# Learned estimates of DFT results for known or invented materials

formula & symmetry & theory & largest on-site spin moment (sphere-integrated) [Bohr magnetons] \\
\hline
HfMnTeO6 & No. 102 & ML-DFT-r2SCAN & 4.16 \\
AgMoO3 & No. 221 & ML-r2SCAN+U & 0.40 \\
MnAu2Ga2 & No. 12 & ML-DFT-r2SCAN & 4.00 \\
Pb2MnRhO6 & No. 14 & ML-DFT-r2SCAN & 3.02 \\
MnIn7Zn4 & No. 2 & ML-DFT-r2SCAN & 3.72 \\
NiHf11O20 & Cm & ML-r2SCAN+U & 1.09 \\
YHfCr2Ge8 & P6mm & ML-DFT-r2SCAN & 2.45 \\
CoTe2AuSe8 & P212121 & ML-r2SCAN+rVV10 & 1.35 \\
MoSnPt2 & No. 123 & ML-DFT-r2SCAN & 0.82 \\
MnPd2Au3 & No. 12 & ML-DFT-r2SCAN & 4.29 \\
CrSOF3 & No. 129 & ML-DFT-r2SCAN & 2.37 \\
ZrRh7Ni5 & No. 44 & ML-DFT-r2SCAN & 0.86 \\
Zr3IrN & No. 82 & ML-DFT-r2SCAN & 0.13 \\
UPSn & No. 139 & ML-DFT-r2SCAN & 2.04 \\
PuNi2Ir14Rh7W7 & No. 12 & ML-DFT-r2SCAN & 4.11 \\
PbMn2Br6 & No. 12 & ML-r2SCAN+U+rVV10 & 4.56 \\